Estimates, from a fitted model

In the case of CeK2S7F2, the room-temperature ML-estimated energy gap is 2.12 eV.

The ML-estimated E_g of Rb0.34Cs0.66PbI3 equals 1.9 eV.